At the ML-r2SCAN level, K2BiMoO4(PO4) (space group Ibca, no. 73) (at 300 K) shows a lattice thermal conductivity in 100 nm grains of 0.79 W/(m K).
At the ML-DD-r2SCANH with spin-orbit coupling level, LiInBr4 (space group P21/c) shows an excess of the least direct gap over the band gap by DD-r2SCANH of 0.001 eV.
According to ML-r2SCAN, V_Ge^{×} in In2Ge2O7 (space group Fd-3m, no. 227) (Ge-rich) has a change of net moment of 0.01 μB.
According to ML-r2SCAN+U, CsW3Cl9 (space group P-31m, no. 162) has a vibrational free energy (100 K) of 26.1 meV/atom.